Estimated by a model fitted to DFT

Calculations on P4₂/mnm iridium oxide (100)/P6₃/mmc Ta₂AlC(0001) with ML-estimated r²SCAN+rVV10 yield an interfacial work of separation of 5.6 J/m^2.

Calculations on P4/mbm Hf₃Si₂(100)/P4₂/mnm germanium dioxide (100) with ML-estimated r²SCAN+rVV10 (remark: this method failed a lab check: work of separation) yield an interfacial work of separation of 2.8 J/m^2.

With ML-estimated r²SCAN+rVV10, we obtain for Pnma lead chloride (100)/I4₁/amd zirconium silicate (110) an interfacial work of separation of 0.6 J/m^2.

Calculations on I4/m digallium pentatelluride (100)/Cmc2₁ Cs₂Se₃(110) with ML-estimated r²SCAN+rVV10 yield an interfacial work of separation of 0.5 J/m^2.

Calculations on P6₃/mmc nickel arsenide (101̄1)/Imma BaAg₂(121) with ML-estimated r²SCAN+rVV10 yield an interfacial work of separation of 1.6 J/m^2.

Calculations on P6₃/mmc AuSn(101̄0)/Fm3̄m lead selenide (111) with ML-estimated r²SCAN+rVV10 (remark: this method failed a lab check: work of separation) yield an interfacial work of separation of 0.5 J/m^2.

Calculations on Pm3̄m K₃OI(110)/P4̄m2 InGaAs₂(100) [zincblende (110)] with ML-estimated r²SCAN+rVV10 yield an interfacial work of separation of 0.3 J/m^2.

With ML-estimated r²SCAN+rVV10, we obtain for Pm3̄m ErMg(111)/Fm3̄m potassium chloride (100) (remark: this method failed a lab check: work of separation) an interfacial work of separation of 0.4 J/m^2.

Calculations on P21/m TaSe3(10-2) on Fm-3m CaO(100) with ML-estimated r²SCAN+rVV10 (remark: this method failed a lab check: work of separation) yield an interfacial work of separation of 0.4 J/m^2.

Calculations on P6/mmm zirconium diboride (0001)/Im3̄m tantalum(110) with ML-estimated r²SCAN+rVV10 yield an interfacial work of separation of 6 J/m^2.

Calculations on R3̄m PdCoO₂(0001)/Fm3̄m germanium telluride (110) with ML-estimated r²SCAN+rVV10 (remark: this method failed a lab check: work of separation) yield an interfacial work of separation of 3 J/m^2.

Calculations on Fm3̄m lithium antimonide (110)/Pnnm indium monosulfide (100) with ML-estimated r²SCAN+rVV10 yield an interfacial work of separation of 0.8 J/m^2.

With ML-estimated r²SCAN+rVV10, we obtain for P3̄m1 silver subfluoride (011̄1)/P6₃/mmc AlTi₄N₃(0001) an interfacial work of separation of 3.9 J/m^2.

Calculations on I4/mmm VNi3(101) on P6/mmm YB2(10-11) with ML-estimated r²SCAN+rVV10 yield an interfacial work of separation of 4.3 J/m^2.

Calculations on Fddd titanium disilicide (111)/Pm3̄m HoTl(110) with ML-estimated r²SCAN+rVV10 yield an interfacial work of separation of 2.3 J/m^2.

With ML-estimated r²SCAN+rVV10, we obtain for Pm3̄m SrHg(100)/Pm3̄m MgAg(110) an interfacial work of separation of 1.6 J/m^2.

Calculations on Fm3̄m actinium dihydride (110)/Fm3̄m copper(111) with ML-estimated r²SCAN+rVV10 yield an interfacial work of separation of 1.6 J/m^2.

Calculations on lanthanum(001) bonded to titanium carbide (110) with ML-estimated r²SCAN+rVV10 (remark: this method has passed no lab check, and failed one on pairs that react) yield an interfacial work of separation of 3.3 J/m^2.

With ML-estimated r²SCAN+rVV10, we obtain for C2/m TaAs2(10-1) on Fm-3m Ir(110) an interfacial work of separation of 3.4 J/m^2.

Calculations on R3̄m lithium cobalt oxide (0001)/P3̄m1 Ba₅Nb₄O₁₅(0001) with ML-estimated r²SCAN+rVV10 yield an interfacial work of separation of 1.9 J/m^2.

Calculations on Fm3̄m calcium fluoride (110)/Fdd2 palladium tetrafluoride (110) with ML-estimated r²SCAN+rVV10 yield an interfacial work of separation of 0.6 J/m^2.

With ML-estimated r²SCAN+rVV10, we obtain for Co(0001) on Al-ended Ti3AlC2(0001) (312 MAX structure) (remark: this method has passed no lab check, and failed one on pairs that react) an interfacial work of separation of 3.8 J/m^2.

Calculations on P6̄m2 molybdenum phosphide (0001)/R3̄m RbHoSe₂(101̄1) with ML-estimated r²SCAN+rVV10 (remark: this method failed a lab check: work of separation) yield an interfacial work of separation of 1.4 J/m^2.

Calculations on P4/mbm V₃B₂(110)/P6₃/mcm Sc₅Ge₃(101̄0) with ML-estimated r²SCAN+rVV10 yield an interfacial work of separation of 4.4 J/m^2.

Calculations on Pm3̄m SmRh(110)/Pm3̄m lanthanum tristannide (100) with ML-estimated r²SCAN+rVV10 yield an interfacial work of separation of 2.2 J/m^2.

Calculations on P6̄2m Pt₂Ge(112̄1)/Pm3̄m SrHg(111) with ML-estimated r²SCAN+rVV10 yield an interfacial work of separation of 2.1 J/m^2.

Calculations on silver(111) bonded to disilicon dinitride oxide (110) with ML-estimated r²SCAN+rVV10 (remark: this method failed its lab check) yield an interfacial work of separation of 1.2 J/m^2.

Calculations on beryllium(0001) bonded to hafnium nitride (110) with ML-estimated r²SCAN+rVV10 (remark: this method has passed no lab check, and failed one on pairs that react) yield an interfacial work of separation of 2.9 J/m^2.

Calculations on P4/mmm Sr2Nb5O9(001) on P63/mmc AuSn(10-11) with ML-estimated r²SCAN+rVV10 yield an interfacial work of separation of 1.2 J/m^2.

With ML-estimated r²SCAN+rVV10, we obtain for Immm V3B4(001) on Pm-3m YZn(100) an interfacial work of separation of 3.8 J/m^2.

With ML-estimated r²SCAN+rVV10, we obtain for P6₃/mmc erbium(101̄0)/I4̄2d CaGeN₂(110) (remark: this method failed a lab check: work of separation) an interfacial work of separation of 2.8 J/m^2.

Calculations on lanthanum(111) bonded to Sr-terminated strontium zirconate (010) with ML-estimated r²SCAN+rVV10 (remark: this method failed a lab check: a work of adhesion's change between two substrates) yield an interfacial work of separation of 1.3 J/m^2.